A fitted model's guesses for possibly hypothetical materials (not first-principles results).

When Pd2Si(0001) with a Ti(0001) overlayer is calculated with ML-r²SCAN+rVV10 (remark: this method failed a lab check), the work of separation W_sep is 4.10 J/m^2.
We ran an ML model of a dielectric-dependent hybrid + spin-orbit coupling on PbHfO3/Ba0.5Ca0.5TiO3 on CaZrO3(001) (remark: this method failed a lab check) and found that its VBO (PbHfO3 relative to Ba0.5Ca0.5TiO3) is 0.60 eV.
We ran ML-r2SCAN meta-GGA on monoclinic Ca4SiN4 (P2_1/c, #14) (remark: without LO-TO splitting) and found that its highest Γ-point phonon frequency is 790 1/cm.
We ran ML-r²SCAN+rVV10 on C7H7Sr2NdO8 (P-1) and found that its compression modulus is 49.9 GPa.
We ran ML-HSE06 + spin-orbit coupling on the InGaAs (In fraction 0.5)/AlGaAs (Al fraction 0.125) interface on a (001) Al0.9375Ga0.0625As substrate (remark: this method failed a lab check) and found that its VBO (In0.5Ga0.5As relative to Al0.125Ga0.875As) is 0.24 eV.
When orthorhombic In8IrBe6Si9 (Cmmm, #65) is calculated with ML-r2SCAN meta-GGA, the modulus of elasticity in shear is 31.9 GPa.
When orthorhombic La3NbFe14B3 (Amm2, #38) is calculated with ML-r2SCAN meta-GGA, the predicted electronic band gap is 0.00 eV.
We ran ML-DFT-LDA on the (001) surface of Zr2Si (I4/mcm) and found that its work function is 4.50 eV.